Crystal & Symmetry & Case & Theory & Remark & Ionization potential [eV] \\
\hline
PtCr3F12 & P-1 & (011) surface & ML-r2SCAN & - & 7.32 \\
B7AsP6 & R3 & (11-20) surface & ML-r2SCAN & - & 5.52 \\
Ge1 Se3 Tb1(010) surface & P21/c, #14 & - & ML-r2SCAN+rVV10 & 4f levels left out & 5.86 \\
Ge1 Nd2 O6 Ti1(10-1) surface & C2/c, #15 & - & ML-r2SCAN & 4f levels left out & 5.23 \\
Ac3 O7 Sb1(011) surface & Cmcm, #63 & - & ML-r2SCAN & - & 5.32 \\
La8 Nd7 O24 Rh1(110) surface & P-1, #2 & - & ML-r2SCAN & 4f levels left out & 3.30 \\
H4 Mg1 O8 Sb2(1-21) surface & P-1, #2 & - & ML-r2SCAN+rVV10 & - & 7.24 \\
TlCd2InS4 & I-42m & (102) surface & ML-r2SCAN & - & 5.81 \\
Au2 In1 Lu1 O6 Sc2(20-1) surface & C2/m, #12 & - & ML-r2SCAN & - & 5.29 \\
Ag1 Bi1 Se2(11-20) surface & R3m, #160 & - & ML-r2SCAN & - & 5.06 \\
V2MnGeS4 & Pmn21 & (110) surface & ML-r2SCAN & - & 4.94 \\
Fe1 Ga1 Mg1 O4(110) surface & Imma, #74 & - & ML-r2SCAN+U & - & 5.55 \\